Output of a DFT surrogate (not simulated directly):

amorphous 40Y2O3-36.4Al2O3-18.2SiO2-5.5Ta2O5 (mol%) by an ML model of a learned potential => density 4.38 g/cm³
Fe1 La2 Si4 [#38] by ML-DFT-r2SCAN => predicted VBM–CBM gap 0.00 eV
Ag1 Li2 Nd1 O1 S1 Te1 [#4] by ML-r2SCAN+rVV10 => electron effective mass m* 0.83 m0
Cu2 Mg1 O4 Ti1 [#31] by ML-DFT-r2SCAN => E_f -2.08 eV per atom
Ag(111) in contact with rutile-structured SiO2(100) by ML-r2SCAN+rVV10 with HSE06 band edges => n-type Schottky barrier 2.09 eV
MgTa2Ti6Nb3 [Fmm2] by ML-DFT-r2SCAN => E_f 0.10 eV per atom
Ba6 F1 Sn2 [#121] by ML-DFT-r2SCAN => E_f -1.11 eV per atom
zirconium dicarbonate (Zr(CO3)2) [#43] by ML-DFT-HSE06 => electronic dielectric constant 2.86
a-Al0.54Si0.35Y0.11O0.891N0.523 by ML-DFT-HSE06 (remark: a learned potential made the glass) => predicted bandgap with tail states 4.25 eV
amorphous Al78Sn22 oxide by ML-r2SCAN+rVV10 (remark: a learned potential made the glass) => density 4.20 g/cm³
β-Al0.25In0.25Ga1.5O3/β-AlGa0.75In0.25O3, (001) orientation, at the in-plane lattice constant of β-Al0.5Ga1.5O3 by an ML model of a dielectric-dependent hybrid + SOC (remark: this method failed a lab check) => conduction band lineup (β-AlIn0.25Ga0.75O3 measured from β-Al0.25In0.25Ga1.5O3) 0.54 eV
(21-30)-oriented Li3 Rh3 Se2 surface [#189] by ML-DFT-r2SCAN => E_surf 0.75 J/m^2
As2 Ni1 Ru3 Si1 Ti3 [#2] by ML-DFT-r2SCAN => predicted VBM–CBM gap 0.00 eV
(102)-oriented Mg5 P4 Sb2 Si2 surface [#122] by ML-DFT-r2SCAN => E_surf 0.71 J/m^2
Mn2Ge2Bi2O7 [Cm] by ML-r2SCAN+D4 => E_f -1.57 eV per atom
XeF3(010)/Sr3Sn2O7(100) by ML-r2SCAN+rVV10 with HSE06 band edges => valence band lineup (XeF3 measured from Sr3Sn2O7) -1.56 eV
amorphous Al49Hf39La12 oxynitride with 15% N by ML-r2SCAN with HSE06's shift (remark: a learned potential made the glass; this method failed a lab check) => predicted Tauc band gap 4.53 eV
Y(0001) in contact with BaO(001) by ML-r2SCAN+rVV10 with HSE06 band edges => n-type Schottky barrier -0.07 eV
P63/mmc NiAs(10-10) on P-3m1 Mg3Sb2(10-11), fit 2 by ML-r2SCAN+rVV10 with HSE06 band edges (remark: this method failed a lab check) => n-type Schottky barrier 0.50 eV
Ga0.5In0.5Sb/Ga0.5625In0.4375Sb, (001) orientation, at the in-plane lattice constant of In0.875Al0.125As by ML-HSE06 + SOC (remark: this method failed a lab check) => valence band lineup (In0.5Ga0.5Sb measured from In0.4375Ga0.5625Sb) 0.01 eV
film of crystalline WZr on a-ZrO2 by ML-DFT-r2SCAN (remark: a learned potential made the glass) => unrelaxed work of adhesion 4.07 J/m^2
Ca2 Co1 Mo1 O6 [#12] by ML-r2SCAN+U, with HSE06's ε∞ => total (electronic + ionic) dielectric constant 24.8
film of CoOs on a-ZrO2 by ML-DFT-r2SCAN (remark: a learned potential made the glass; this method failed a lab check) => effective workfunction Φ_eff 4.53 eV
monolayer α-In2Se3 (tetrahedral In down) on TiTe2 by ML-r2SCAN+rVV10 with HSE06 band edges (remark: this method failed a lab check) => n-type Schottky barrier 1.00 eV
In0.5625Ga0.4375As0.875P0.125/AlSb0.625As0.375, (001) orientation, at the in-plane lattice constant of InAs by ML-HSE06 + SOC (remark: this method failed a lab check) => conduction band lineup (AlAs0.375Sb0.625 measured from In0.5625Ga0.4375As0.875P0.125) 1.01 eV
CdTe/Mg0.4375Cd0.5625Te, (110) orientation, at the in-plane lattice constant of In0.75Al0.25Sb by ML-HSE06 + SOC (remark: this method failed a lab check) => valence band lineup (CdTe measured from Cd0.5625Mg0.4375Te) 0.34 eV
Ga2 N6 W3 [#193] by ML-r2SCAN, quasi-harmonic to first order => average linear CTE at room temperature (r2SCAN) 5.5 ppm/K
Rh1 Se2 Ti6 [#189] by ML-DFT-r2SCAN => predicted VBM–CBM gap 0.00 eV
Br2 In2 O5 Ra3 [#139] by ML-DFT-r2SCAN => effective mass of holes 1.03 m0
ordered Mg0.2Zn0.8S [#160], Zn interstitial migration, ion charge: 2, path: the easiest by ML-r2SCAN on a learned potential's paths => migration barrier 0.69 eV
amorphous 47.1Ta2O5-33.8ZrO2-19.1TiO2 (mol%) by ML-r2SCAN+rVV10 (remark: a learned potential made the glass) => density 6.82 g/cm³
amorphous Si67Al13B10Ti10 oxide by ML-DFT-r2SCAN (remark: a learned potential made the glass) => low-frequency dielectric constant 4.67